Estimated by a model fitted to DFT

{"formula": "diamond cubic Si", "sg": "Fd-3m", "case": "B on Si's site next to Ga on Si's site", "xc": "ML-estimated HSE06", "complex binding energy (positive if bound) for neutral defects [eV]": 0.2}
{"formula": "beta-Ga2O3", "case": "barium–carbon complex (Ba_{Ga}–C_{O})", "xc": "estimated HSE06", "complex binding energy (positive if bound) for Ba_{Ga}^-1 + C_{O}^+2 -> (Ba_{Ga}-C_{O})^+1 [eV]": 1.72}
{"formula": "4H-SiC", "case": "gold–magnesium complex (Au_{Si}–Mg_{Si})", "xc": "ML-estimated HSE06", "complex binding energy (positive if bound) for Au_{Si}^0 + Mg_{Si}^0 -> (Au_{Si}-Mg_{Si})^0 [eV]": 0.53}
{"formula": "2H-WSe2", "sg": "P63/mmc, No. 194", "case": "tin–tantalum complex (Sn_{W}–Ta_{W})", "xc": "ML-predicted HSE06", "remark": "shallow levels aren't counted", "charge-state transition level (-1/-2) referenced to the VBM [eV]": 0.74}